These notes report only estimates from a machine-learned model of what the named methods would give, not calculations or measurements. Some random noise has been added.

Next is the 1NN complex of an interstitial B atom with P at a site normally held by Y in bixbyite Y2O3, where estimated HSE06 puts the neutral complex binding energy at 3.9 eV.
Property: binding energy (separated minus paired, all defects neutral); system: SiGe, ordered as zinc blende (the real alloy is random) containing the Hf_i defect and the Sn_Ge substitutional defect as nearest neighbours; estimated HSE06 value: 0.6 eV.
Method: estimated r2SCAN; property: minimum segregation energy (interface minus semiconductor interior, at the most favourable site); structure: the B_Ge substitutional defect at the interface of Ge(001) with an overlayer of CaGe (CrB type) (remark: an idealized interface); value: -0.1 eV.
For the Si vacancy adjacent to one Cu atom in place of a host Si atom in SiGe, ordered as zinc blende (the real alloy is random), the estimated HSE06 neutral-pair binding energy (positive when the pair is more stable than its separate neutral parts) is 1.5 eV.
Note that the estimated HSE06 binding energy for the 1NN complex of Sc on a host lattice site with a substitutional vanadium atom in silicon (remark: all defects neutral) is 2.7 eV.
If you need the interface segregation energy for a single Cr interstitial at the interface of Ge(001) with an overlayer of ScGe (remark: an idealized interface), estimated r2SCAN gives about -1.63 eV.
In this work, the binding energy (neutral pair relative to its separate neutral parts, positive if bound) for the first-neighbour pair formed by one Cr atom in an interstitial position and a substitutional Re atom in germanium at the estimated HSE06 level is 2.2 eV.
Applied to Al at an interstitial site directly beside Zn at a site normally held by Si in SiGe (F-43m), estimated HSE06 gives the neutral complex binding energy as 2.6 eV.
